# Output of a DFT surrogate for possibly hypothetical materials

Task: estimate the ML-r2SCAN result for Cu with H in solid solution (900 K).
Answer: free energy of segregation to grain boundaries -0.2 eV

Task: estimate the ML-r2SCAN result for a rhombohedral Mn3 Ti2 Zr1(0001) slab (space group R3m, no. 160).
Answer: surface energy 2.0 J/m²

Task: estimate the ML model of a dielectric-dependent hybrid + spin-orbit coupling result for CaHfO3/Ba0.5Sr0.5Hf0.5Ge0.5O3 on LSAT(001) (remark: this method failed a lab check).
Answer: electron barrier from the first layer into the second 0.0 eV

Q: What does ML-r2SCAN give for amorphous Fe₅₆B₂₇Ba₁₇ (remark: a learned potential made the glass; the modulus is about 15% above a fully relaxed glass's)?
A: The Young's modulus is 66 GPa.